# Surrogate-model predictions for known or invented materials (not calculations)

Zn in Fm-3m, (111) surface
functional: ML-RPBE
E_ads(N) from RPBE: 1.5 eV

Y3Ge4 in Cmcm, (011) surface
functional: ML-RPBE
E_ads(O) from RPBE: -1.5 eV

InTi2V2N3 in P6_3/mmc, hexagonal, (10-11) surface
functional: ML-RPBE
E_ads(N) from RPBE: -1.1 eV

La3Be2Si3 in Cmcm, (101) surface
functional: ML-BEEF-vdW, on RPBE's structures
adsorption energy ΔE_O calculated with the BEEF-vdW functional: -2.8 eV

RuRh5Cr6 in P21/m, (001) surface
functional: ML-RPBE
E_ads(H) from RPBE: -0.5 eV

zinc tin nitride in Pna2_1, orthorhombic, (100) surface
functional: an ML model of the study of adsorption in HSE06+D4 (starting from r2SCAN's structures)
S* adsorption energy ΔE_ads (hybrid DFT, HSE06+D4): -0.6 eV

Cr2MnCo in Pmmm, (011) surface
functional: ML-RPBE
E_ads(H) from RPBE: -0.6 eV

HfRh5Ga4 in Immm, orthorhombic, (105) surface
functional: ML-RPBE
E_ads(H) from RPBE: -0.4 eV